Estimated by a model fitted to DFT

[ML-predicted r2SCAN+rVV10] orthorhombic Bi₂TeO₆(010) with a tetragonal Pt₂Si(100) overlayer (remark: this method failed a lab check: work of separation): work of separation = 1.61 J/m²
[ML-predicted r2SCAN+rVV10] cubic FeSi(110) with a hexagonal MnBi(10-10) overlayer (remark: this method failed a lab check: work of separation): work of separation = 2.3 J/m²
[ML-predicted r2SCAN+rVV10] trigonal CaZn₂As₂(10-11) with a monoclinic Ni₃Sn₄(001) overlayer (remark: this method failed a lab check: work of separation): work of separation = 0.91 J/m²
[ML-predicted r2SCAN+rVV10] hexagonal ZrB₂(10-11) with a hexagonal MoP(10-11) overlayer: work of separation = 3.5 J/m²
[ML-predicted r2SCAN+rVV10] Pm-3n Mo3Si(110) on I4/mcm Mo5Si3(110): work of separation = 5.18 J/m²
[ML-predicted r2SCAN+rVV10] orthorhombic inverse perovskite Sr₃SiO(010) with a body-centered cubic Li(100) overlayer (remark: this method failed a lab check: work of separation): work of separation = 1.01 J/m²
[ML-predicted r2SCAN+rVV10] Pbam Ti9Se2(010) on R-3m NaErS2(10-11) (remark: this method failed a lab check: work of separation): work of separation = 1.49 J/m²
[ML-predicted r2SCAN+rVV10] ε-ZnO₂H₂(001) with a hexagonal Ru(0001) overlayer (remark: this method failed a lab check: work of separation): work of separation = 1.41 J/m²
[ML-predicted r2SCAN+rVV10] orthorhombic YSi(111) with a tetragonal WSi₂(001) overlayer: work of separation = 2.43 J/m²
[ML-predicted r2SCAN+rVV10] trigonal V₆C₅(0001) with a MAX-phase V₂GaC(0001) overlayer: work of separation = 6.83 J/m²
[ML-predicted r2SCAN+rVV10] Ir(111) in contact with Sn-terminated Ti₂SnC(0001) (remark: this method has passed no lab check, and failed one on pairs that react): work of separation = 3.68 J/m²
[ML-predicted r2SCAN+rVV10] orthorhombic RuGa₂(001) with a hcp Er(0001) overlayer (remark: this method failed a lab check: work of separation): work of separation = 3.46 J/m²